Estimates, from a fitted model

% SnO0.1S0.9: ML-estimated bulk modulus = 37.1 GPa
Using TaPd4P12? Its ML-estimated bulk modulus B is 200 GPa.
yeah CuGe2O5 has an ML-estimated bulk modulus of 110 GPa
fwiw the ML-estimated bulk modulus of P23Rb4 is 9.8 gigapascals
Q: What is the ML-estimated bulk modulus of YbNb7O19?
A: 178 GPa.
Properties of CrSCl
ML-estimated polycrystalline bulk modulus: 23.6 GPa
Li2CuF4 possesses an ML-estimated bulk modulus B of 49.7 gigapascals.